These calculated values have been blurred a little, so none is exact

monoclinic ZrO2 (space group P21/c), Ga on Zr's site next to N on O's site / approximate HSE06 / E_bind (positive = bound) for neutral pair from neutral constituents: 2.2 eV
AlN, yttrium–calcium defect pair (YAl–CaAl) / approximate HSE06 / E_bind (positive = bound) for (Ca_Al–Y_Al)⁺¹ formed from Ca_Al⁺¹ + Y_Al⁰: 0.03 eV
Si2N2O (space group Cmc21), vacancy–oxygen defect pair (VN–ON) / approximate HSE06 (remark: v_N can rearrange into a lower defect) / E_bind (positive = bound) for (O_N–V_N)⁻¹ formed from O_N⁰ + V_N⁻¹: 1.53 eV
α-quartz SiO2, oxygen–hydrogen defect pair (O_i–H_i) / approximate HSE06 / E_bind (positive = bound) for (H_i–O_i)⁻¹ formed from H_i⁺¹ + O_i⁻²: 4.49 eV
zinc-blende AlAs (space group F-43m), O on As's site next to O on As's site / approximate HSE06 (remark: the host may rearrange around O_As–O_As(-2)) / E_bind (positive = bound) for (O_As–O_As)⁻² formed from O_As⁻¹ + O_As⁻¹: 0.44 eV
h-BN (space group P63/mmc), hydrogen–hydrogen defect pair (H_i–H_i) / approximate HSE06 (remark: H_i–H_i(+2) is lower with its parts further apart) / E_bind (positive = bound) for (H_i–H_i)⁺² formed from H_i⁺¹ + H_i⁺¹: -1.16 eV
cubic Y2O3, silicon–fluorine defect pair (SiY–FO) / approximate HSE06 / E_bind (positive = bound) for neutral pair from neutral constituents: 1.41 eV
2H-MoS2 (space group P63/mmc), N on S's site next to Ti on Mo's site / approximate HSE06 / E_bind (positive = bound) for (N_S–Ti_Mo)⁻¹ formed from N_S⁰ + Ti_Mo⁻¹: 0.47 eV
GaN, lithium–manganese defect pair (Li_i–Mn_Ga) / approximate HSE06 / E_bind (positive = bound) for (Mn_Ga–Li_i)⁺¹ formed from Mn_Ga⁰ + Li_i⁺¹: 0.23 eV
ordered Hf0.5Zr0.5O2 (space group Pc), hydrogen–aluminum defect pair (H_i–Al_Zr), an ordered alloy / approximate HSE06 / E_bind (positive = bound) for (Al_Zr–H_i)⁺¹ formed from Al_Zr⁰ + H_i⁺¹: -0.06 eV
CuAu-I ordered In0.5Ga0.5As, vacancy–beryllium defect pair (VIn–BeGa), an ordered alloy / approximate HSE06 (remark: Be_Ga–v_In(0) can rearrange into a lower defect; the host may rearrange around Be_Ga–v_In(0); Be_Ga–v_In can rearrange into a lower defect; v_In can rearrange into a lower defect) / E_bind (positive = bound) for neutral pair from neutral constituents: 1.03 eV
β-Ga2O3 (space group C2/m), Ti on Ga's site next to interstitial H / approximate HSE06 / E_bind (positive = bound) for (Ti_Ga–H_i)⁺² formed from Ti_Ga⁺¹ + H_i⁺¹: -0.62 eV
4H-SiC (space group P63mc), O on C's site next to interstitial H / approximate HSE06 / E_bind (positive = bound) for (O_C–H_i)⁺³ formed from O_C⁺² + H_i⁺¹: -0.85 eV
MgO, vacancy–fluorine defect pair (VO–FO) / approximate HSE06 / E_bind (positive = bound) for neutral pair from neutral constituents: 0.61 eV
InP, vacancy–selenium defect pair (VIn–SeP) / approximate HSE06 (remark: Se_P–v_In can rearrange into a lower defect; v_In can rearrange into a lower defect) / E_bind (positive = bound) for (Se_P–V_In)⁰ formed from Se_P⁺¹ + V_In⁻¹: 1.26 eV
zinc-blende Si0.5Ge0.5, tin–boron defect pair (SnGe–BSi), an ordered alloy / approximate HSE06 (remark: B_Si–Sn_Ge(-1) can rearrange into a lower defect; B_Si(-1) can rearrange into a lower defect; Sn_Ge(0) can rearrange into a lower defect) / E_bind (positive = bound) for n-type limit, E_F = E_c: -0.08 eV